These calculated values have been blurred a little, so none is exact.

Turning to Pm-3n W(110) on F-43m BN(110) (remark: this method failed a lab check: a barrier's change between two metals on one substrate), the approximate r²SCAN+rVV10 with HSE06 band edges hole barrier height amounts to about 2.79 eV.
The hole barrier height obtained with approximate r²SCAN with HSE06 band edges for NiAs on top of β-Ga2O3(-201) (remark: this method failed its lab check) is 3.48 eV.
According to approximate r²SCAN with HSE06 band edges, the hole barrier height for largely disordered MgZn on amorphous Al2O3 (remark: a learned potential made the glass; doubtful) equals 5.3 eV.
Based on approximate r²SCAN+rVV10 with HSE06 band edges, the hole barrier height for Pm-3m ThTe(110) on C2/m Zn2V2O7(021) (remark: this method failed a lab check: a barrier's change between two metals on one substrate) is estimated at 3.49 eV.
The approximate r²SCAN+rVV10 with HSE06 band edges prediction for the hole barrier height of single-layer SnS2 in contact with Hf(10-10) (remark: the sheet didn't stay whole; this method failed a lab check: a barrier's change between two contacts, against spectra) is about 1.7 eV.
The table lists the approximate r²SCAN with HSE06 band edges hole barrier height for WC on top of GaAs(110) (remark: this method failed a lab check: a barrier's change between two contacts on one III–V crystal; this method failed a lab check: a barrier's change between two nitrides or other such compounds on Si or Ge) as 0.74 eV.
Checked the approximate r²SCAN with hybrid band edges barrier height for holes going from the semiconductor to the insulator for the interface between Tb2O3 and Si (remark: a learned potential made the glass; this method failed its lab check; 4f levels left out) and got 2.43 eV.
Within approximate r²SCAN+rVV10 with HSE06 band edges, the hole barrier height for the I41md TaP(103)/C2/m Al2O3(100) interface (remark: this method failed a lab check: a barrier's change between two metals on one substrate) comes to about 3.41 eV.
Density functional theory with approximate r²SCAN with HSE06 band edges puts the hole barrier height for Y5Si3 on top of Si(001), with As segregation (remark: this method failed its lab check) at 1.45 eV.
Property: hole barrier height; system: Mg2Cu on AlGaN2(0001) (remark: this method failed its lab check); approximate r²SCAN with HSE06 band edges value: about 2.85 eV.
